Estimates for ideal, clean interfaces

Al(111)/TaN-terminated ε-TaN-structured TaN(11−21) interface | ML-predicted r2SCAN+rVV10 (remark: this method has passed no lab check, and failed one on pairs that react) | work of separation 2.5 J/m²
TaIr3(100)/K2Se3(110) junction | ML-predicted r2SCAN+rVV10 (remark: this method failed a lab check: work of separation) | work of separation 2.28 J/m²
NiSb(10-10)/Hf2S(10-10) junction | ML-predicted r2SCAN+rVV10 | work of separation 1.3 J/m²
YSe(100)/ZnIn2Se4(001) junction | ML-predicted r2SCAN+rVV10 (remark: this method failed a lab check: work of separation) | work of separation 1.52 J/m²
ThCl4(101)/RbDyO2(10-11) junction | ML-predicted r2SCAN+rVV10 | work of separation 0.57 J/m²
Cu2CdSnS4(001)/LaOCl(001) junction | ML-predicted r2SCAN+rVV10 | work of separation 0.46 J/m²
YPO4(110)/YVO4(110) junction | ML-predicted r2SCAN+rVV10 | work of separation 1.4 J/m²
TiSi2(010) [Cmcm]/Ni3Ge(110) junction | ML-predicted r2SCAN+rVV10 | work of separation 5.1 J/m²
CuPd(110) on Mo2N(100) (anti-anatase structure) | ML-predicted r2SCAN+rVV10 (remark: this method has passed no lab check, and failed one on pairs that react) | work of separation 3.27 J/m²
CoSi(111)/FePd(101) junction | ML-predicted r2SCAN+rVV10 | work of separation 3.42 J/m²
LaSn3(110)/KYS2(10-14) junction | ML-predicted r2SCAN+rVV10 (remark: this method failed a lab check: work of separation) | work of separation 0.61 J/m²
HfB2(11-20)/body-centered cubic W(110) junction | ML-predicted r2SCAN+rVV10 | work of separation 5.03 J/m²
HfC(100)/AlN(11-20) junction | ML-predicted r2SCAN+rVV10 (remark: this method failed a lab check: work of separation) | work of separation 1.31 J/m²
Zn2PN3(100)/4H SiC(11-20) junction | ML-predicted r2SCAN+rVV10 | work of separation 3.69 J/m²
SnO2(101)/Bi2MgO6(101) junction | ML-predicted r2SCAN+rVV10 | work of separation 1.89 J/m²
Pt3Ge2(100)/GaP(111)B junction | ML-predicted r2SCAN+rVV10 (remark: this method failed a lab check: work of separation) | work of separation 2.26 J/m²